ML-r2SCAN gives Na solute in Pd at 550 K a free energy of solute segregation to grain boundaries of -0.2 eV. ML-r2SCAN predicts that Y solute in W at 750 K has a free energy of solute segregation to grain boundaries of -1.9 eV.